Surrogate-model predictions for real and hypothetical materials (not first-principles results).

Formula  Symmetry  System  Functional  Remark  Result
As2(SeO3)2(SeO4)  C2  -  ML-DFT-r2SCAN  without LO-TO splitting  ω_max(Γ) 937 cm^-1
bilayer Ta2CuSe4  -  -  ML-r2SCAN+rVV10  this method failed a lab check  work of separation 0.390 J/m²
BaAg2MgV2O8  P-3  I on O's site  ML-r2SCAN with HSE06 band edges  further charges may be stable  (1+/0) charge transition level above the VBM 2.74 eV
Sb29Zr71 amorphous alloy  -  -  ML-r2SCAN with HSE06's shift  a learned potential made the glass; this method failed a lab check  estimated optical band gap (Tauc) 2.63 eV
FeIrAl2  C2/c  -  ML-DFT-r2SCAN  -  ħω_p 2.98 eV
Al0.75Ga0.25As0.5625Sb0.4375/ZnS0.625Se0.375 on Ge(110)  -  -  ML-HSE06 + spin-orbit coupling  this method failed a lab check  valence-band edge of Al0.75Ga0.25As0.5625Sb0.4375 above that of ZnS0.625Se0.375 1.62 eV
TiMg4Ta9Ag2B24  P6/mmm  -  ML-DFT-r2SCAN  -  bulk elastic modulus 214 GPa
Ti4Fe5Al  P4/mmm  -  ML-DFT-r2SCAN  -  ħω_p 3.26 eV
Al2SiS  I-42d  -  ML-DFT-r2SCAN  without LO-TO splitting  ω_max(Γ) 470 cm^-1
La6AlSi3P5S4  R3m  -  ML-r2SCAN+rVV10  -  bulk elastic modulus 77 GPa
SiGeBi5(100) surface  C2/c  -  ML-DFT-PBEsol  -  surface energy σ 0.28 J/m²
WMoNb2  P3212  -  ML-DFT-r2SCAN  -  ΔEf -0.06 eV atom⁻¹
GaAlP2  P-4m2  Pr on Al's site  ML-r2SCAN with HSE06 band edges  further charges may be stable; 4f levels left out  (1+/0) charge transition level above the VBM 0.05 eV
CuGaSi2N4  Pc  -  ML-DFT-r2SCAN  -  estimated energy gap 2.08 eV
Fm-3m Ag(111) on Fm-3m NbN(100)  -  -  ML-r2SCAN+rVV10  this method failed a lab check  work of separation 1.52 J/m²
a-As30Sb27S29Se14  -  -  ML-r2SCAN+D3  a learned potential made the glass  formation energy E_f -0.06 eV atom⁻¹
copper  -  single tantalum impurity atom  ML-DFT-r2SCAN  -  dissolution energy from the elemental solute 1.39 eV
AlGe3N5  Pmn2_1  -  ML-DFT-r2SCAN  -  ΔEf -0.42 eV atom⁻¹
Pmmn Cu3Al(001) on P4/mmm MnGa(001)  -  -  ML-r2SCAN+rVV10  this method failed a lab check  work of separation 3.36 J/m²
LaCeN2I  P2_1/m  neutral cerium vacancy, Ce-rich conditions  ML-DFT-r2SCAN  -  E_form 8.74 eV
Fr2RbYI6  Fm-3m  -  ML-r2SCAN+rVV10  -  hole effective mass 1.60 m_0
amorphous 33.3La2O3–57.3SiO2–9.3MgO (mol%)  -  -  ML-DFT-HSE06  a learned potential made the glass  estimated Eg (with band tails) 5.62 eV
amorphous Si46Ge33Fe21 oxide  -  -  ML-r2SCAN+rVV10  a learned potential made the glass  elastic modulus 56 GPa
Ti8C2N3(01-15) surface  R-3m  -  ML-DFT-r2SCAN  -  work function Φ 3.54 eV